Provenance: each value below was estimated by a machine-learned model emulating the named method, and none was calculated or measured. Some random noise has been added.

Here the pair binding energy (neutral charge states, negative if unbound) for Bi on the Ga sublattice immediately neighbouring H at a site normally held by P in GaP (F-43m) is given by estimated HSE06 as 3.6 eV.
Note on the 1NN complex of the Cl_O substitutional defect with one B atom in an interstitial position in hexagonal La2O3 (remark: all defects neutral): pair binding energy with estimated HSE06 is 1.0 eV.
Our estimated HSE06 estimate of the pair binding strength (energy by which the neutral pair lies below its separate neutral constituents) for Br at a site normally held by As adjacent to Sc on the Ga sublattice in GaAs is about 0.9 eV.
The predicted binding energy (energy released when two neutral defects form a neutral pair) for TiO2 (P42/mnm) containing Ba substituting for Ti and As on the Ti sublattice as nearest neighbours, using estimated HSE06, is 3.1 eV.
The defect-defect binding energy for substitutional H on the O site as a nearest neighbour of the Nb-on-Sn substitution in SnO (P4/nmm) (remark: all defects neutral), according to estimated HSE06, is 0.39 eV.
If estimated HSE06 is used for Ru substituting for Ga with a vacancy on the N sublattice as its nearest neighbour in wurtzite GaN, the resulting binding energy (neutral pair relative to its separate neutral parts, positive if bound) is about 0.9 eV.
The estimated HSE06 functional places the pair binding energy (neutral charge states, negative if unbound) for a complex of substitutional As on the O site and substitutional P on the Ga site at nearest-neighbour separation in β-Ga2O3 at 1.3 eV.
In estimated HSE06, the complex binding energy (sum of the two neutral formation energies minus that of the neutral pair) associated with interstitial B and a single W interstitial in adjacent positions in the AlN lattice is about 1.6 eV.
Applied to zinc-blende ZnSe containing an extra Hf atom between lattice sites and a single Nb interstitial as nearest neighbours, estimated HSE06 gives the binding energy (energy released when two neutral defects form a neutral pair) as 1.9 eV.
Next is an interstitial O atom paired with substitutional Si on the O site at nearest-neighbour distance in cuprite Cu2O, where estimated HSE06 puts the neutral binding energy (referenced to the two isolated neutral defects, positive if pairing is favoured) at 1.5 eV.
